Machine-learning estimates, not calculations

Q: What does estimated r²SCAN+rVV10 give for an orthorhombic Ba2ZnBi2(010)/ferroelectric orthorhombic HfO2(100) stack?
A: The work of separation is 0.88 J/m².

Task: estimate the estimated r²SCAN+rVV10 result for Pm-3m TbZn(110) on Fm-3m TaN(100).
Answer: work of separation 2.42 J/m²